Learned estimates of DFT results for real and hypothetical materials

Pmc2_1 AlGaN2(100) [wurtzite (11-20)]/Fm-3m ZrO2(111); ML-r²SCAN+rVV10; interface dipole potential: 0.2 eV
CaPdSb2 [#123]; ML-r2SCAN; ε2^inter(2 eV): 8
KMnF3 [#221]; ML-r²SCAN+U; predicted hydrostatic deformation potential of the lowest direct gap (dE/d ln V): 0.3 eV
CaMnAsF [#129]; ML-r2SCAN; predicted hydrostatic deformation potential of the lowest direct gap (dE/d ln V): 1.0 eV
Ca6ScFe(BO3)6 [#148], T/K = 300; ML-r2SCAN; specific-heat-weighted anharmonic phonon linewidth in percent of frequency: 2.9
MnP2 [#14]; ML-r2SCAN; phonon free energy at 50 K: 58 meV/atom
NdIrIn2 [#63]; ML-r2SCAN; CIELAB lightness L*: 77
Zr2Ge [#140]; ML-r2SCAN; density of states at the Fermi level with spin-orbit coupling: 0.42 per eV per atom
Sc6Bi12P2W3 [P-1]; ML-r2SCAN; ρ0λ product: 36 ×10⁻¹⁶ Ω m²
GaSeBr [#9], T/K = 300; ML-r²SCAN+rVV10; phonon thermal conductivity for a grain size of 100 nm: 1.3 W/(m·K)
GaPt5Si2 [I4/mmm]; ML-r2SCAN; stiffness coefficient c66: 91 GPa
Sn2B2O5 [#1]; ML-r2SCAN; electron density-of-states effective mass: 1.7 m_0
B2HgNiSe5 [P-4m2]; ML-r²SCAN+rVV10; maximum magnetic moment on an individual atom: 1.2 Bohr magnetons
Ca3Co2Sn3O12 [#230]; ML-r²SCAN+U shifted to the HSE06 gap; predicted absorption onset energy minus bandgap: 0.16 eV
Li2CrBr4 [#2]; ML-r²SCAN+U; energy span of the magnon dispersion: 5 meV
Ba3Sn4P6 [P21/m]; ML-r2SCAN; E_coh: 3.7 eV per atom
AgPtRhO4 [#74]; ML-r2SCAN; density-of-states mass md* for holes: 6 m_0
ZnRh2Te4 [#227]; ML-r²SCAN+rVV10; phonon free energy at 100 K: 22 meV/atom
IrSeF [P3m1]; ML-r²SCAN+rVV10 and r²SCAN; largest thickness-shear coupling k²: 2 %
Sc2Zn7Ga2Pt3 [#162]; ML-r2SCAN; smallest principal value of unscreened ħω_p: 3.8 eV
Ba5Os3O12 [#62]; ML-r2SCAN; d ln M/d ln V: 0.3
Y3Sn2 [P4/mbm]; ML-r2SCAN; ε2^inter(2 eV): 15
NdAgW2O8 [#2]; ML-r²SCAN + spin-orbit coupling; spin-splitting parameter α of the valence band: 0.000 eV Å
Y2CuSi2Ge2Ru3 [#71]; ML-r2SCAN; density of electronic states at εF: 0.36 per eV per atom